Estimates for ideal, clean interfaces

Crystal  Theory  Remark  Work of separation W_sep [J/m2]
B2 HoRh(100) on a tetragonal Nb₄N₅(001) substrate  estimated r2SCAN+rVV10  -  3.2
cubic TiRu(110) on a cubic Sc₃InN(111) substrate  estimated r2SCAN+rVV10  -  3.7
hexagonal Be(101̄1) on a tetragonal Ta₂Ni(110) substrate  estimated r2SCAN+rVV10  -  4.6
cubic LaRh₂(110) on a tetragonal Si₃Ge(112) [diamond structure (110)] substrate  estimated r2SCAN+rVV10  this method failed a lab check: work of separation  3.6
hexagonal Sm(0001) on a tetragonal Si₃Ge(112) [diamond structure (110)] substrate  estimated r2SCAN+rVV10  this method failed a lab check: work of separation  3
Fm-3m Rh(100) on Im-3m W(100)  estimated r2SCAN+rVV10  -  6
R-3m CuRhO2(01-12) on I4mm Pb2ZrTiO6(100) [perovskite (110)]  estimated r2SCAN+rVV10  -  1.4
antifluorite Rh₂P(100) on a half-Heusler ZrCoBi(100) substrate  estimated r2SCAN+rVV10  this method failed a lab check: work of separation  3.7